Neural-network predictions

With ML-r²SCAN, we obtain for MnZnIrAl (F4̄3m) a reflectance at the dip of 38.5 %.

With ML-r²SCAN, we obtain for Al₂Ta₂Sn (I4/mmm) a reflectance at the dip of 48.8 %.